Rough figures, taken from calculations and perturbed at random

The Lu_{Hf}-Al_{Hf} associate in monoclinic HfO2 was studied in approximate DFT-HSE06, where its pair binding energy for (Al_{Hf}-Lu_{Hf})^{2-} formed from Al_{Hf}^{1-} + Lu_{Hf}^{1-} (isolated defects minus complex) equals -0.07 eV.